{"compound": "RbSc3Se5", "space_group": "R-3m, No. 166", "system": "(01-12) slab", "method": "ML-r2SCAN", "ionisation energy [eV]": 5.24}
{"compound": "Fr4SrCdSe4", "space_group": "I222, No. 23", "system": "(010) slab", "method": "ML-r2SCAN+rVV10", "ionisation energy [eV]": 3.57}